Estimated by a model fitted to DFT

Al2O3 (space group C2/m), migration of interstitial Cr, θ-phase, charge +2 / ML-predicted r2SCAN / activation energy for migration: 0.72 eV
ZrO2 (space group P21/c), C hopping via vacancies, monoclinic, on Zr's site, paired with a vacancy of Zr, charge -4 / ML-HSE06 / migration barrier: 3.49 eV
SiC, Re in interstitial configuration, q = +2, 3C / estimated r2SCAN / energy barrier for diffusion (excluding formation): 1.87 eV
Nb, Nb-site As with an adjacent Nb vacancy, bcc / ML-r2SCAN / migration barrier: 1.09 eV